| Formula | Space group | Functional | High-frequency dielectric constant |
|---|---|---|---|
| trigonal ScMgFrF6 | P-31c | ML-HSE06 | 2.0 |
| Mo3(PO4)2(OH)2 | Pbam | ML-r2SCAN+U and HSE06 | 3.5 |